# Learned estimates of DFT results

When the Ga$_3$Sr/a-ZrO$_2$ interface is calculated with ML-DFT-r2SCAN (remark: a learned potential made the glass), the ideal work of separation with unrelaxed surfaces is 1.82 J/m².
When the (11-1) surface of Bi2GeSe4 (P2) is calculated with ML-r²SCAN+rVV10, the IP is 5.14 eV.
When the (100) surface of MgTiO3 (Pnma) is calculated with ML-DFT-r2SCAN, the IP is 7.11 eV.
We ran ML-r²SCAN+rVV10 on amorphous Nb89Sr11 oxynitride with 17% N (remark: a learned potential made the glass) and found that its mass density (ρ) is 4.67 g/cc.